Surrogate-model predictions for real and hypothetical materials (not calculations)

[ML-r²SCAN] orthorhombic Y6Rh2Bi (space group #71): imaginary part of the interband dielectric function at 0.5 eV = 56
[ML-r²SCAN] rhombohedral MgNb3Ge4 (space group #148): DOS(EF) = 0.445 per eV per atom